compound, method, shortest distance across [Å]
Ba2OTe (001) with a trigonal Si3N4 (10-10) overlayer, ML-r2SCAN+rVV10, 2.46
"Cmcm ZrSi(010) on P63/mmc MoTe2(0001), fit 2", ML-r2SCAN+rVV10, 3.07
tetragonal GeO2 (100) with a Ti5Se4 (110) overlayer, ML-r2SCAN+rVV10, 1.90
"B6P (0001) with a SrO (100) overlayer, coincidence cell 3", ML-r2SCAN+rVV10, 1.48
Te2O5 (001) with a SnS2 (0001) overlayer, ML-r2SCAN+rVV10, 2.98
Fm-3m Rb2TeCl6(110) on P63/mmc MoSe2(0001), ML-r2SCAN+rVV10, 3.48
NbFeSb (110) with a Ta3B2 (100) overlayer, ML-r2SCAN+rVV10, 2.09
"AlInP2 (100) [zincblende (110)] with a Rh2P (110) overlayer, coincidence cell 2", ML-r2SCAN+rVV10, 2.29
ZnSb (010) with a Hf3Te2 (001) overlayer, ML-r2SCAN+rVV10, 3.40
Fe2O3 (0001) with a ZnGeN2 (010) overlayer, ML-r2SCAN+rVV10, 1.88
cubic HfO2 (111) with a Hf2Si (101) overlayer, ML-r2SCAN+rVV10, 2.02
"I41/amd YSi2(001) on Pnma La2TiO5(001), fit 2", ML-r2SCAN+rVV10, 1.69